Surrogate-model predictions for real and hypothetical materials (not first-principles results):

With ML-r2SCAN+SOC, we obtain for ZnSb2 in P4_12_12, no. 92 a bandgap (r2SCAN, SOC included) of 0.88 eV.
With ML-r2SCAN+SOC, we obtain for Cs2MgS2 in C2/m, no. 12 a bandgap (r2SCAN, SOC included) of 3.08 eV.
With ML-r2SCAN+SOC, we obtain for C13H13NO in P-1, no. 2 a bandgap (r2SCAN, SOC included) of 3.12 eV.
Calculations on Ag2PdF4 in C2/m, no. 12 with ML-r2SCAN+SOC yield a bandgap (r2SCAN, SOC included) of 1.23 eV.
Calculations on KAuS2 in P4/mbm, no. 127 with ML-r2SCAN+SOC yield a bandgap (r2SCAN, SOC included) of 1.26 eV.
With ML-r2SCAN+SOC, we obtain for (B3P4H16)(BF4) in P1, no. 1 a bandgap (r2SCAN, SOC included) of 6.02 eV.
Calculations on Na7Ca7Mg3CdSb7Te25 in C2/m, no. 12 with ML-r2SCAN+SOC yield a bandgap (r2SCAN, SOC included) of 0.97 eV.
With ML-r2SCAN+SOC, we obtain for Tl2U3O8(BrO3)4 in P-1, no. 2 a bandgap (r2SCAN, SOC included) of 1.79 eV.
Calculations on Na5TcS6 in C2/m with ML-r2SCAN+SOC yield a bandgap (r2SCAN, SOC included) of 0.60 eV.
With ML-r2SCAN+SOC, we obtain for P8H12I2 in C2/c, no. 15 a bandgap (r2SCAN, SOC included) of 2.95 eV.
With ML-r2SCAN+SOC, we obtain for CsRbTe in F-43m, no. 216 a bandgap (r2SCAN, SOC included) of 2.30 eV.
With ML-r2SCAN+SOC, we obtain for C14H11NO4 in C2/c, no. 15 a bandgap (r2SCAN, SOC included) of 2.59 eV.